Within ML-r2SCAN+rVV10 with HSE06 band edges, the point defect Li$_{\mathrm{Hg}}$ in HgTe [I$\bar{4}$c2] (remark: further charges may be stable) is found to have an ε(-/0) − E$_v$ of 0.03 eV.
The point defect Li$_{\mathrm{Ho}}$ in AgHoS$_2$ [P4$_3$2$_1$2] was studied in ML-r2SCAN+rVV10 with HSE06 band edges (remark: further charges may be stable; 4f levels left out), where its ε(-/0) − E$_v$ equals 0.16 eV.
Within ML-r2SCAN with HSE06 band edges, the point defect N$_{\mathrm{Se}}$ in Cu$_2$MgSSe$_3$Si [Cm] (remark: further charges may be stable) is found to have an ε(-/0) − E$_v$ of 0.49 eV.
As vacancy in AlAs [F-43m] was studied in ML-HSE (remark: further charges may be stable), where its ε(-/0) − E$_v$ equals 1.48 eV.
Within ML-r2SCAN+rVV10 with HSE06 band edges, the point defect C$_{\mathrm{As}}$ in As$_4$BeMgSn$_2$ [I$\bar{4}$] (remark: further charges may be stable) is found to have an ε(-/0) − E$_v$ of 0.01 eV.
Within ML-HSE, the point defect Si$_{\mathrm{V}}$ in O$_{11}$Te$_2$V$_2$ [Pnma] (remark: further charges may be stable) is found to have an ε(-/0) − E$_v$ of 2.57 eV.
Within ML-r2SCAN+rVV10 with HSE06 band edges, C on Sb's site in GaAl3Sb4 [P-43m] (remark: further charges may be stable) is found to have an ε(-/0) − E$_v$ of 0.05 eV.
Within ML-DD-RSH-CAM, the point defect O$_{\mathrm{Sb}}$ in ordered AlSb$_{0.5}$As$_{0.5}$ [P$\bar{4}$m2] (remark: further charges may be stable) is found to have an ε(-/0) − E$_v$ of 0.44 eV.